Machine-learning estimates, not calculations

| compound | method | remark | interfacial work of separation [J m⁻²] |
|---|---|---|---|
| NbB(010) covered by Cr(110) | ML-estimated r2SCAN+rVV10 | this method has passed no lab check, and failed one on pairs that react | 4.1 |
| LaSe(100)/CaMg2As2(10-11) interface | ML-estimated r2SCAN+rVV10 | this method failed a lab check: work of separation | 0.9 |